Surrogate-model predictions

Within ML-r²SCAN+rVV10, WN (10-10) deposited on LaCu2 (0001) is found to have a work of separation (WoS) of 2.63 J/m2.